These calculated values have been blurred a little, so none is exact.

What does approximate r²SCAN give for the E_f^vac of the In–vacancy pair moving on the Au sublattice in gold? 0.5 eV.
The approximate r²SCAN result for the E_f^vac of the Ag–vacancy pair moving on the Nb sublattice in niobium is about 2.78 eV.
Turning to Mo migration by the vacancy mechanism in Ti (P63/mmc, hcp, on Ti's site, paired with a vacancy of Ti), the approximate r²SCAN E_f^vac amounts to 2.34 eV.
In approximate r²SCAN, the E_f^vac associated with the Ni–vacancy pair moving on the Rh sublattice in rhodium is 2.09 eV.
Within the approximate r²SCAN approximation, the E_f^vac for vanadium migration by the vacancy mechanism in Au (Fm-3m, fcc, on Au's site, paired with a vacancy of Au) takes the value about 0.3 eV.
Based on approximate r²SCAN, the E_f^vac for the Ge–vacancy pair moving on the W sublattice in tungsten is estimated at about 3.59 eV.
This section concerns the Au–vacancy pair moving on the Mo sublattice in molybdenum, whose E_f^vac in approximate r²SCAN is about 2.83 eV.
Approximate r²SCAN | Al migration by the vacancy mechanism in Ta (Im-3m, bcc, on Ta's site, paired with a vacancy of Ta) | E_f^vac | 2.89 eV
With exchange and correlation described by approximate r²SCAN, the E_f^vac for the Cu–vacancy pair moving on the Ag sublattice in silver is 0.55 eV.
We report the approximate r²SCAN E_f^vac for Ag migration by the vacancy mechanism in W (Im-3m, bcc, on W's site, paired with a vacancy of W) as 3.2 eV.
The table lists the approximate r²SCAN E_f^vac for the Mo–vacancy pair moving on the Au sublattice in gold as 0.64 eV.
The predicted E_f^vac for the Au–vacancy pair moving on the Mo sublattice in molybdenum, using approximate r²SCAN, is about 3.0 eV.
Density functional theory with approximate r²SCAN puts the E_f^vac for the Mg–vacancy pair moving on the Al sublattice in aluminum at about 0.61 eV.
Applied to Mo migration by the vacancy mechanism in Ag (Fm-3m, fcc, on Ag's site, paired with a vacancy of Ag), approximate r²SCAN gives the E_f^vac as about 0.8 eV.
With approximate r²SCAN, the E_f^vac for the Mg–vacancy pair moving on the Ir sublattice in iridium is 1.88 eV.
For the Ga–vacancy pair moving on the Au sublattice in gold, we find the approximate r²SCAN E_f^vac to be 0.15 eV.
System: the Mg–vacancy pair moving on the W sublattice in tungsten; functional: approximate r²SCAN; E_f^vac: about 3.39 eV.
Method: approximate r²SCAN; property: E_f^vac; structure: Si migration by the vacancy mechanism in Ir (Fm-3m, fcc, on Ir's site, paired with a vacancy of Ir); value: 1.40 eV.
